Output of a DFT surrogate for materials that may not exist (not simulated directly):

Formula & Symmetry & Functional & Highest plasma frequency [eV] \\
\hline
Pt$_8$SiAs$_2$ & C2/m, #12 & ML-r2SCAN & 4.14 \\
hafnium vanadium selenide HfVSe$_4$ & C2/m, #12 & ML-r²SCAN+rVV10 & 2.41 \\
PdCu$_2$Al$_3$ intermetallic & P$\bar{3}$m1, #164 & ML-r2SCAN & 6.72 \\
CuZnTiMg$_4$N$_4$ & R$\bar{3}$m, #166 & ML-r2SCAN & 3.87 \\
HoCuIn intermetallic & P$\bar{6}$2m, #189 & ML-r2SCAN & 5.36 \\
Ca2NbZnInGa4 & P4/mbm & ML-r2SCAN & 3.86 \\
scandium nickel phosphide ScNiP$_2$ & P4/nmm, #129 & ML-r2SCAN & 4.74 \\
YIrSn3 & I4mm & ML-r2SCAN & 3.41 \\
Sn$_2$Ca$_6$NSe & P2$_1$/c, #14 & ML-r²SCAN+rVV10 & 1.93 \\
ordered In$_{0.5}$Ga$_{7.5}$CoRh$_6$ & P$\bar{3}$m1, #164 & ML-r2SCAN & 4.12 \\
SrLa$_2$Pd$_2$ intermetallic & Immm, #71 & ML-r2SCAN & 3.48 \\
BaLaAu$_2$Al intermetallic & P4/mmm, #123 & ML-r2SCAN & 3.88 \\
EuZr2Ag3 & P6/mmm & ML-r2SCAN & 3.22 \\
CuZn$_3$Ti$_9$Sr$_2$Ge$_6$ & I4/mmm, #139 & ML-r2SCAN & 2.70 \\
barium cobalt silicide Ba$_3$Co$_4$Si$_4$ & P2/m, #10 & ML-r2SCAN & 2.30 \\
CoPdAu$_2$ intermetallic & P2$_1$/m, #11 & ML-r2SCAN & 5.58 \\
ordered Zr$_2$Mg$_{0.5}$Zn$_{2.5}$ & P4/mmm, #123 & ML-r2SCAN & 2.79 \\
Hf2ZnN & R-3m & ML-r2SCAN & 4.69 \\
LaTaFe2B3C3 & I-42m & ML-r2SCAN & 2.47 \\
HY$_5$Ag$_6$ & Cmmm, #65 & ML-r2SCAN & 4.34 \\
TcFe$_2$InMn$_3$C$_2$ & C2/m, #12 & ML-r2SCAN & 2.34 \\
La5Zr5Cu4Ru2 & Pbam & ML-r2SCAN & 2.65 \\
Ca2Rh3Ge & R-3m & ML-r2SCAN & 4.72 \\
LaMg$_2$Ga$_4$ intermetallic & Immm, #71 & ML-r2SCAN & 5.07 \\